Approximate values from a learned model for real and hypothetical materials.

Within ML-r2SCAN+rVV10, 2L-VPS3 (remark: this method failed a lab check) is found to have an interlayer separation energy of 0.264 J/m².
2L-TaSe4Cl was studied in ML-r2SCAN+rVV10 (remark: this method failed a lab check), where its interlayer separation energy equals 0.282 J/m².
Within ML-r2SCAN+rVV10, 2L-TiTaS4 (remark: this method failed a lab check) is found to have an interlayer separation energy of 0.339 J/m².
Within ML-r2SCAN+rVV10, bilayer Hg3TeSe4I (remark: this method failed a lab check) is found to have an interlayer separation energy of 0.359 J/m².
Within ML-r2SCAN+rVV10, bilayer RhBr3 (remark: this method failed a lab check) is found to have an interlayer separation energy of 0.227 J/m².
bilayer Ni2SbTe2 was studied in ML-r2SCAN+rVV10 (remark: this method failed a lab check), where its interlayer separation energy equals 0.423 J/m².
Within ML-r2SCAN+rVV10, 2L-BiS3 (remark: this method failed a lab check) is found to have an interlayer separation energy of 0.311 J/m².
Within ML-r2SCAN+rVV10, bilayer As2SO6 (remark: this method failed a lab check) is found to have an interlayer separation energy of 0.315 J/m².